formula; method; segregation free energy at grain boundaries (ΔF_seg) [eV]
Tc impurity in Cu at T = 550 K; ML-r²SCAN; -0.30